{"formula": "a-Sn-Ga-In-O (cation ratio Sn:Ga:In = 46:44:10)", "xc": "ML-r2SCAN+rVV10", "remark": "a learned potential made the glass", "density [g/cm³]": 6.2}